Estimates for ideal, clean interfaces

Li(110) on NiGe(011) (MnP structure) by ML-r²SCAN+rVV10 (remark: this method has passed no lab check, and failed one on pairs that react) => work of separation 2.3 J/m²
TiN(001) on Si3N4(0001) (β-silicon nitride structure) by ML-r²SCAN+rVV10 (remark: this method failed its lab check) => work of separation 1.7 J/m²
P6/mmm AlB2(0001) on P63/mmc WSe2(0001) by ML-r²SCAN+rVV10 (remark: this method failed a lab check: work of separation) => work of separation 0.3 J/m²
orthorhombic Ta5B6(010) on tetragonal Zr3GeO8(001) by ML-r²SCAN+rVV10 (remark: this method failed a lab check: work of separation) => work of separation 1.6 J/m²
tetragonal BaHfN2(001) on cubic Cu3NbSe4(100) by ML-r²SCAN+rVV10 => work of separation 1.3 J/m²
Imma BaAg2(121) on Fm-3m Cu(111) by ML-r²SCAN+rVV10 => work of separation 1.9 J/m²
cubic Co2MnAl(100) on cubic SmRh(100) by ML-r²SCAN+rVV10 => work of separation 4.3 J/m²
cubic Co2FeAl(110) on cubic LaBi(100) by ML-r²SCAN+rVV10 => work of separation 1.8 J/m²
cubic NdSe(100) on hexagonal YCuO2(11-22) by ML-r²SCAN+rVV10 (remark: this method failed a lab check: work of separation) => work of separation 1.4 J/m²
orthorhombic GeSe(001) on cubic SrN2O6(110) by ML-r²SCAN+rVV10 => work of separation 0.2 J/m²
F-43m BAs(100) on Fm-3m RbCl(100) by ML-r²SCAN+rVV10 => work of separation 0.4 J/m²
orthorhombic CaSO4(100) on tetragonal ZrO2(101) by ML-r²SCAN+rVV10 => work of separation 1.1 J/m²
hexagonal LiPd(0001) on hexagonal YSi2(10-10) by ML-r²SCAN+rVV10 => work of separation 2.7 J/m²
tetragonal Ag2ZnSnS4(001) on cubic ZnAl2O4(100) by ML-r²SCAN+rVV10 => work of separation 0.9 J/m²
tetragonal CuAlSe2(110) on monoclinic Zn2V2O7(021) by ML-r²SCAN+rVV10 => work of separation 0.9 J/m²
tetragonal TaTe4(100) on tetragonal Ti5Si4(001) by ML-r²SCAN+rVV10 => work of separation 1.9 J/m²